Task: estimate the ML-r2SCAN+rVV10 result for In(101) on a HfN(110) (rock salt type) substrate (remark: this method failed a lab check).
Answer: work of separation 2.25 J/m²

Q: What does ML-r2SCAN+rVV10 give for Pd(001) on RhSi(110) (FeSi structure) (remark: this method failed a lab check)?
A: The work of separation is 3.86 J/m².